{"compound": "I2Ir3Ni", "space_group": "Cmce, #64", "method": "ML-r2SCAN meta-GGA", "reflectance at 550 nm [%]": 49.2}